Estimated by a model fitted to DFT

Crystal  Case  Method  Result
beta-SiC  Te-Cu pair (Te_Si–Cu_i)  surrogate HSE06  binding energy (positive if they attract) (between neutral defects) 1.32 eV
ferroelectric orthorhombic HfO2  B-vacancy pair (B_Hf–V_O)  surrogate HSE06  binding energy (positive if they attract) (Fermi level at the conduction band's bottom) 0.57 eV